Predictions of a model fitted to DFT for real and hypothetical materials (not calculations):

In2O3-SnO2-GeO2-ZnO glass (molar ratio 42.9:28.6:14.3:14.3)
functional: ML-r²SCAN+rVV10
remark: a learned potential made the glass
formation energy: -1.76 eV/atom

amorphous Si55Li33Al6Na6 oxide
functional: ML-r²SCAN+rVV10
remark: a learned potential made the glass
formation energy: -2.85 eV/atom

glassy Fe70Nb23Si7
functional: ML-r2SCAN
remark: a learned potential made the glass
formation energy: 0.07 eV/atom

Te78As14Sb8 glass
functional: ML-r²SCAN+rVV10
remark: a learned potential made the glass
formation energy: 0.11 eV/atom

B57N43 glass (ρ = 2.385 g/cm³)
functional: ML-r²SCAN+rVV10
remark: a learned potential made the glass
formation energy: -0.74 eV/atom

Se38Ge22Si21Te19 glass
functional: ML-r²SCAN+rVV10
remark: a learned potential made the glass
formation energy: -0.16 eV/atom

amorphous Fe82Co8Sc10
functional: ML-r2SCAN
remark: a learned potential made the glass
formation energy: 0.07 eV/atom

Hf0.55Al0.24Y0.21O1.36N0.28 glass
functional: ML-r²SCAN+rVV10
remark: a learned potential made the glass
formation energy: -3.28 eV/atom

Te37In29Se21Ge13 glass
functional: ML-r²SCAN+rVV10
remark: a learned potential made the glass
formation energy: -0.27 eV/atom

Al0.66Si0.2Sc0.14O0.64N0.64 glass
functional: ML-r²SCAN+rVV10
remark: a learned potential made the glass
formation energy: -2.26 eV/atom

Y2O3-SiO2-HfO2 glass (molar ratio 34.2:40.3:25.5)
functional: ML-r²SCAN+rVV10
remark: a learned potential made the glass
formation energy: -3.59 eV/atom

amorphous Si47B31Al22 oxynitride with 58% N
functional: ML-r²SCAN+rVV10
remark: a learned potential made the glass
formation energy: -1.76 eV/atom

TiO2-WO3-Ta2O5 glass (molar ratio 69.2:20.9:9.9)
functional: ML-r²SCAN+rVV10
remark: a learned potential made the glass
formation energy: -3.00 eV/atom

Se63Te29Ag8 glass
functional: ML-r²SCAN+rVV10
remark: a learned potential made the glass
formation energy: 0.09 eV/atom

Si0.77Zr0.23O0.76N0.83 glass
functional: ML-r²SCAN+rVV10
remark: a learned potential made the glass
formation energy: -2.04 eV/atom

C55N20Si25 glass (ρ = 2.338 g/cm³)
functional: ML-r²SCAN+rVV10
remark: a learned potential made the glass
formation energy: 0.08 eV/atom

Ta66H27N7 glass (ρ = 1.746 g/cm³)
functional: ML-r²SCAN+rVV10
remark: a learned potential made the glass
formation energy: -0.14 eV/atom

TiO2-HfO2-ZrO2-SiO2 glass (29 mol% HfO2, 23 mol% ZrO2 and 6 mol% SiO2, balance TiO2)
functional: ML-r²SCAN+rVV10
remark: a learned potential made the glass
formation energy: -3.49 eV/atom

amorphous In40Sn37Ge23 oxide
functional: ML-r²SCAN+rVV10
remark: a learned potential made the glass
formation energy: -1.76 eV/atom

glassy Co66B21Ni13
functional: ML-r2SCAN
remark: a learned potential made the glass
formation energy: 0.03 eV/atom

Sn52Se48 glass
functional: ML-r²SCAN+rVV10
remark: a learned potential made the glass
formation energy: -0.24 eV/atom

Al2O3-HfO2 glass (molar ratio 52.7:47.3)
functional: ML-r²SCAN+rVV10
remark: a learned potential made the glass
formation energy: -3.40 eV/atom

B47N24H15Ta14 glass (ρ = 2.294 g/cm³)
functional: ML-r²SCAN+rVV10
remark: a learned potential made the glass
formation energy: -0.52 eV/atom

Si0.45Al0.37Zr0.1B0.08O0.74N0.69 glass
functional: ML-r²SCAN+rVV10
remark: a learned potential made the glass
formation energy: -2.12 eV/atom

In2O3-B2O3-ZrO2 glass (molar ratio 43.7:34.8:21.4)
functional: ML-r²SCAN+rVV10
remark: a learned potential made the glass
formation energy: -2.35 eV/atom

Ge47W45Ta8 glass
functional: ML-r2SCAN
remark: a learned potential made the glass
formation energy: 0.30 eV/atom

Te77Se12Ge11 glass
functional: ML-r²SCAN+rVV10
remark: a learned potential made the glass
formation energy: 0.07 eV/atom

TeO2/GeO2-doped ZrO2 glass (16 mol% TeO2 and 3 mol% GeO2)
functional: ML-r²SCAN+rVV10
remark: a learned potential made the glass
formation energy: -3.18 eV/atom

amorphous W65As21Si14 oxide
functional: ML-r²SCAN+rVV10
remark: a learned potential made the glass
formation energy: -2.17 eV/atom

Si0.69B0.31O1.68N0.11 glass
functional: ML-r²SCAN+rVV10
remark: a learned potential made the glass
formation energy: -2.71 eV/atom

glassy Co75B11Zr8Nb6
functional: ML-r2SCAN
remark: a learned potential made the glass
formation energy: 0.00 eV/atom

amorphous Sn75P17Sr8 oxide
functional: ML-r²SCAN+rVV10
remark: a learned potential made the glass
formation energy: -1.95 eV/atom